Estimates for ideal, clean interfaces

Crystal	Theory	Remark	W_sep [J m⁻²]
Pm-3m NbO(100)/Imma Zn2SnO4(001) [spinel (100)]	surrogate r²SCAN+rVV10	this method failed a lab check: work of separation	3.5